Machine-learning estimates, not calculations

Crystal, Symmetry, System, Theory, Remark, Result
theta-Al2O3, -, hydrogen-sodium pair (H(i)–Na(Al)), ML-estimated HSE06, -, binding energy (positive if they attract) (Fermi level at the valence band's top) 0.37 eV
monoclinic HfO2, -, tellurium-lutetium pair (Te(O)–Lu(Hf)), ML-predicted HSE06, -, binding energy (positive if they attract) (Lu_Hf(-1) + Te_O(0) → Lu_Hf–Te_O(-1)) 0.3 eV
monoclinic ZrO2, "P21/c, no. 14", zirconium-yttrium pair (Zr(i)–Y(Zr)), estimated HSE06, shallow levels aren't counted, transition level above valence band (-1/-2) 5.15 eV
GaN, P63mc, "Cr migration by the interstitial mechanism, wurtzite, charge 0", ML-estimated HSE06, -, migration barrier 1.28 eV